Estimates, from a fitted model

Columns: ML-estimated total thermal conductivity [W m⁻¹ K⁻¹]; ML-estimated bulk modulus [GPa]; ML-estimated elastic modulus [GPa]
LiFeS₂ | 7.7 45.2 41.2
Ba₂Rb₂S₃O₁₂ | 1.2 37.8 46.2
Ba(LiO)2 | 2.8 71 103
Mn₂Gd₂O₇ | 4.2 203 247
Pd₀.₉₅Fe₀.₀₅Se₂ | 9 42.3 54
LaSbO₃ | 2.2 75 88
Al3VO7 | 5.0 132 196
half-Heusler PtTmSb | 3.0 128 148
Zr₃P₄N₃ | 10 170 235
TiNiH | 21 160 184
PdCaSeO₆ (P-31c) | 5.5 111 146
MgSnP2 | 7.8 63 74
VLi₃S₄ (I-43m) | 2.3 28.9 28.6
Mn0.01Zn0.99Te | 10 49.9 59
PbNiFe | 13 96 93
TaCdInSe5 | 1.0 30.0 38.3
Pt₂RhAl | 41 249 272
CoV₃Se₆ | 2.4 72 93
RuYSb | 11 115 141
ZrRb₂Sb₃F₂₁ | 1.2 14.6 24.7
Al3Fe5O12 | 9 194 234
Bi₃Ag₄InTe₈ | 0.41 45.3 45.8
Mn2Ni3As | 14 123 136
Li3SbTe4 | 1.3 21.3 19.2